## BiGaO3/SrTiO3 on KNb0.5Sb0.5O3(001)
an ML model of a dielectric-dependent hybrid + spin-orbit coupling results
remark: this method failed a lab check
valence-band edge of BiGaO3 above that of SrTiO3: 0.6 eV

## InS3 [P-1]
ML-HSE06 results
formation energy: -0.4 eV atom⁻¹

## BaMg2P2(10-11) (P-3m1) with a ThP(100) (Fm-3m) overlayer, fit 2
ML-r2SCAN+rVV10 with HSE06 band edges results
remark: this method failed a lab check
n-SBH: 0.2 eV

## ordered Mg0.25Cd0.75O [P-43m], fluorine-on-oxygen substitution
ML-r2SCAN with HSE06 band edges results
remark: further charges may be stable
(+1/0) donor level above the valence band: 1.8 eV

## FeAl2Sb3 [P3m1], silicon-on-aluminum substitution
ML-HSE06 results
remark: further charges may be stable
(0/-1) acceptor level above the valence band: 1.0 eV

## K7Hf7BeF37 [Cmc21], interstitial F
ML-r2SCAN with HSE06 band edges results
remark: further charges may be stable
(0/-1) acceptor level above the valence band: 2.5 eV

## V3Mn4Ga [P4/mmm]
ML-r²SCAN results
bulk modulus B: 96 GPa

## Pd5CsSe2 [I4/mmm], (001)-oriented surface
ML-r2SCAN+rVV10 results
E_surf: 0.3 J m⁻²

## Ca9Pd [P-31m], (0001) surface
ML-r²SCAN results
E_surf: 0.5 J m⁻²

## PrNiZnAl3 [P-6m2]
ML-r²SCAN results
electron-phonon resistivity at 300 K: 23 μΩ·cm

## Ge3TeSe2 [P3m1], nitrogen-on-tellurium substitution
ML-r2SCAN+rVV10 with HSE06 band edges results
remark: further charges may be stable
(0/-1) acceptor level above the valence band: 0.0 eV

## KRbTc2O6 [P4/mmm], (201) surface
ML-r²SCAN results
electron work function: 3.7 eV

## TlAgZn14S16 [P-4m2], Ag migration by the vacancy mechanism, charge: 1, path: the easiest
ML-r2SCAN on a learned potential's paths results
migration barrier E_m: 1.5 eV

## Sr2GaSiNi5Sn [F-43m]
ML-r²SCAN results
Drude plasma energy ħΩ_p: 4.3 eV

## LaAlxIn1−xO3 (x = 0.5)/Ba0.5Pb0.5Hf0.5Ti0.5O3 heterojunction on PbHf0.5Sn0.5O3(001)
an ML model of a dielectric-dependent hybrid + spin-orbit coupling results
remark: this method failed a lab check
conduction-band edge of Ba0.5Pb0.5Hf0.5Ti0.5O3 above that of LaAl0.5In0.5O3: -1.8 eV

## TlInCl2 [P4/mmm]
ML-r2SCAN+rVV10 results
predicted energy gap: 1.4 eV

## In0.75Ga0.25As/In0.5625Ga0.4375As0.5625Sb0.4375 on InP(001)
ML-HSE06 + spin-orbit coupling results
remark: this method failed a lab check
conduction-band edge of In0.5625Ga0.4375As0.5625Sb0.4375 above that of In0.75Ga0.25As: 0.3 eV

## WRh3Ir2 [Pmmn]
ML-r²SCAN results
shear modulus G: 170 GPa

## amorphous As71Sn6Si23
ML-r2SCAN with HSE06's shift results
remark: a learned potential made the glass; this method failed a lab check
predicted Tauc-plot optical bandgap: 0.9 eV

## ordered Mg0.75Hg0.25S [P-3m1], (10-12)-oriented surface
ML-r²SCAN results
VBM depth below vacuum: 5.7 eV

## RaAg2SnTe4 [I222], (001)-oriented surface
ML-r²SCAN results
E_surf: 0.2 J m⁻²

## LiSb(PO4)2 [C2/m], neutral missing antimony atom, Sb-rich limit
ML-r2SCAN+rVV10 results
defect formation enthalpy ΔH_f: 11.5 eV

## Sr2Fe2Ti4O13 [C2/m]
ML-r2SCAN+U and HSE06 results
electronic dielectric constant: 4.6

## Rb3NbF8 [P63mc]
ML-r²SCAN results
electronic dielectric constant: 2.2

## amorphous Fe0.52Co0.22P0.14Ni0.12
ML-r²SCAN results
remark: a learned potential made the glass
mass density (ρ): 7.7 g/cm³

## Ba7Dy3Ni7Ge27Rh11 [P-4m2]
ML-r²SCAN results
Drude plasma energy ħΩ_p: 3.1 eV

## LiW4O6 [Pmmm]
ML-r²SCAN results
formation energy: -1.8 eV atom⁻¹

## I41md NbAs(103) on Pm-3m TlBr(110), fit 3
ML-r2SCAN+rVV10 with HSE06 band edges results
remark: this method failed a lab check
n-SBH: 0.2 eV

## In0.25Ga0.75As0.1875Sb0.8125/InxAl1−xP (x = 0.5625) heterojunction on GaSb(001)
ML-HSE06 + spin-orbit coupling results
remark: this method failed a lab check
conduction-band edge of In0.5625Al0.4375P above that of In0.25Ga0.75As0.1875Sb0.8125: 0.2 eV

## KTaxSb1−xO3 (x = 0.5)/YGaO3 heterojunction on NdScO3(001)
an ML model of a dielectric-dependent hybrid + spin-orbit coupling results
remark: this method failed a lab check
conduction-band edge of YGaO3 above that of KTa0.5Sb0.5O3: 1.0 eV

## Rb2UO4 [I4/mmm], chlorine-on-oxygen substitution
ML-HSE06 results
remark: further charges may be stable
(+1/0) donor level above the valence band: 2.1 eV

## TaVO5 [Cmcm], temperature: 300
ML-r²SCAN results
r2SCAN-BTE orientationally averaged lattice thermal conductivity at 300 K in the isotopically pure limit: 5 W/(m K)